Estimates for ideal, clean interfaces

Task: estimate the surrogate r2SCAN+rVV10 result for Zr2Si (001) with a Pt2Ge (10-11) overlayer.
Answer: work per unit area to separate the interface into two free surfaces 4.66 J/m²

Task: estimate the surrogate r2SCAN+rVV10 result for CdTe (100) with a Cu (100) overlayer (remark: this method failed a lab check: work of separation).
Answer: work per unit area to separate the interface into two free surfaces 1.2 J/m²